Estimates for ideal, clean interfaces

According to ML-estimated r2SCAN+rVV10, Ba₅Ta₄O₁₅(0001) covered by rhombohedral Ga₂O₃(0001) has a work of separation of 1.32 J/m². At the ML-estimated r2SCAN+rVV10 level, Fm-3m Rh2P(110) on Fm-3m PtSn2(110) shows a work of separation of 2.27 J/m². According to ML-estimated r2SCAN+rVV10, P63/mmc Be(0001) on Fm-3m AgCl(100) (remark: this method failed a lab check: work of separation) has a work of separation of 1.12 J/m². At the ML-estimated r2SCAN+rVV10 level, K(110) in contact with Mo-terminated SrMoO₃(001) (remark: this method has passed no lab check, and failed one on pairs that react) shows a work of separation of 0.79 J/m². At the ML-estimated r2SCAN+rVV10 level, P3221 SiO2(10-11) on Fm-3m NaH(100) shows a work of separation of 2.06 J/m². According to ML-estimated r2SCAN+rVV10, Cs₂O(0001) covered by Pt(111) (remark: this method failed a lab check: work of separation) has a work of separation of 0.89 J/m². According to ML-estimated r2SCAN+rVV10, Pm-3m MgAu(100) on P3121 Te(10-10) (remark: this method failed a lab check: work of separation) has a work of separation of 1.71 J/m². At the ML-estimated r2SCAN+rVV10 level, rhombohedral GeTe(112̄0) covered by NaN₃(011̄2) shows a work of separation of 0.26 J/m².